Estimated by a model fitted to DFT

Crystal	Space group	Case	Functional	Result
zinc-blende BN	-	B vacancy in the first coordination shell of Sr occupying one B site	ML-HSE06	pair binding energy for a Fermi level at the valence band's top 3.63 eV
monoclinic ZrO2	P21/c	1NN complex of a single Al atom replacing Zr with one S atom in place of a host O atom	ML-HSE06	binding energy (positive if they attract) (Fermi level at the host's own trapped hole's level) 3.16 eV